{"compound": "Pt4Cu3Sb", "space_group": "I4/mmm", "method": "ML-HSE06", "estimated E_gap [eV]": 0.00}
{"compound": "trigonal Ga18Ca17BaSe18S27", "space_group": "P3m1, No. 156", "method": "ML-HSE06", "estimated E_gap [eV]": 1.79}